At the ML-r2SCAN+rVV10 level, Cs2 Fr1 Se4 Ta1 (space group I-42m) shows a m*_h,∥c of 2.58 m_e.

According to ML-r2SCAN, K2UO2(P2O7) (space group Pmmn) has a m*_h,∥c of 9.4 m_e.

According to ML-r2SCAN+U+rVV10, Mg2CoCl6 (space group P-31m) has a m*_h,∥c of 5.4 m_e.

According to ML-r2SCAN+rVV10, Ag1 Br2 I2 K3 (space group P3m1) has a m*_h,∥c of 6.2 m_e.